Machine-learning estimates, not calculations

Calculations on rock-salt ThP(100) on a tetragonal Sn(110) substrate with ML-estimated r2SCAN+rVV10 yield an interface separation energy of 1.2 J/m².
Calculations on tetragonal TiAl₃(112) on a cubic TaIr₃(100) substrate with ML-estimated r2SCAN+rVV10 yield an interface separation energy of 5.2 J/m².
Calculations on hexagonal Ru(101̄1) on a cubic V₃Sb(110) substrate with ML-estimated r2SCAN+rVV10 yield an interface separation energy of 6.1 J/m².
With ML-estimated r2SCAN+rVV10, we obtain for the Tl(0001)–δ-MoN-type MoN(0001) interface (remark: this method has passed no lab check, and failed one on pairs that react) a work of interfacial separation per unit area of 1.3 J/m².
With ML-estimated r2SCAN+rVV10, we obtain for tetragonal SrO₂(001) on a cubic KTaO₃(100) substrate an interface separation energy of 0.4 J/m².
With ML-estimated r2SCAN+rVV10, we obtain for hexagonal WC(101̄1) on a tetragonal GeO₂(100) substrate (remark: this method failed a lab check: work of separation) an interface separation energy of 2.8 J/m².
With ML-estimated r2SCAN+rVV10, we obtain for Pm-3m NdZn(110) on P42/mnm V8N(100) an interface separation energy of 3.3 J/m².
With ML-estimated r2SCAN+rVV10, we obtain for fcc Pt(111) on a tetragonal SrO₂(001) substrate (remark: this method failed a lab check: work of separation) an interface separation energy of 0.8 J/m².
With ML-estimated r2SCAN+rVV10, we obtain for the Mg(0001)–Si-terminated A15-type V₃Si(111) interface (remark: this method has passed no lab check, and failed one on pairs that react) a work of interfacial separation per unit area of 2 J/m².
With ML-estimated r2SCAN+rVV10, we obtain for rhombohedral Ni₃C(011̄2) on a trigonal MgAl₂C₂(101̄1) substrate (remark: this method failed a lab check: work of separation) an interface separation energy of 3.3 J/m².
With ML-estimated r2SCAN+rVV10, we obtain for cubic Ni₃Ge(110) on a tetragonal Zr₂Si(101) substrate an interface separation energy of 4.5 J/m².
With ML-estimated r2SCAN+rVV10, we obtain for cubic CoCr₂O₄(110) on a cubic CdS(110) substrate an interface separation energy of 1.2 J/m².
Calculations on monoclinic Ti₈Se₃(001) on a tetragonal FePt(100) substrate with ML-estimated r2SCAN+rVV10 yield an interface separation energy of 4.2 J/m².
With ML-estimated r2SCAN+rVV10, we obtain for R-3 Mo3Te4(10-11) on Pnma Sr3SiO(010) (remark: this method failed a lab check: work of separation) an interface separation energy of 1.6 J/m².
Calculations on Fm-3m NiSi2(111) on Cmmm Nb5B6(010) with ML-estimated r2SCAN+rVV10 yield an interface separation energy of 4.1 J/m².
Calculations on cubic Fe(100) on a hexagonal MoN(101̄0) substrate with ML-estimated r2SCAN+rVV10 yield an interface separation energy of 4.2 J/m².
Calculations on rocksaline MgMoN₂(101̄0) on a monoclinic BiO₂(100) substrate with ML-estimated r2SCAN+rVV10 yield an interface separation energy of 2.2 J/m².
With ML-estimated r2SCAN+rVV10, we obtain for orthorhombic NiSi(111) on a hexagonal Hf₂S(0001) substrate an interface separation energy of 4.7 J/m².
With ML-estimated r2SCAN+rVV10, we obtain for anti-ThCr2Si2-type Gd₂BiO₂(101) on a β′-NbRu(101) substrate an interface separation energy of 2.4 J/m².
With ML-estimated r2SCAN+rVV10, we obtain for tetragonal MnAl(001) on an orthorhombic CaTiO₃(010) substrate (remark: this method failed a lab check: work of separation) an interface separation energy of 2.4 J/m².
Calculations on cubic YMg(100) on an orthorhombic PtGe₂(010) substrate with ML-estimated r2SCAN+rVV10 yield an interface separation energy of 3.1 J/m².
Calculations on cubic PbSe(100) on a half-Heusler HoNiSb(110) substrate with ML-estimated r2SCAN+rVV10 yield an interface separation energy of 1.2 J/m².
Calculations on cubic HoTe(100) on a hexagonal TiB₂(101̄2) substrate with ML-estimated r2SCAN+rVV10 yield an interface separation energy of 2.2 J/m².
With ML-estimated r2SCAN+rVV10, we obtain for tetragonal W₅Si₃(101) on a hexagonal BaNiO₃(101̄0) substrate (remark: this method failed a lab check: work of separation) an interface separation energy of 3 J/m².